Estimated by a model fitted to DFT

With ML-predicted HSE, we obtain for the complex formed by a substitutional carbon impurity at the hafnium site and a lithium interstitial defect in monoclinic hafnium dioxide (space group P2_1/c) (remark: shallow levels aren't counted) a trap level E_t − E_v (2+/3+) of 0.17 eV. Calculations on S on O's site next to a vacancy of O in alpha-Al2O3 (space group R-3c) with estimated HSE (remark: shallow levels aren't counted) yield a trap level E_t − E_v (1-/0) of 7.53 eV.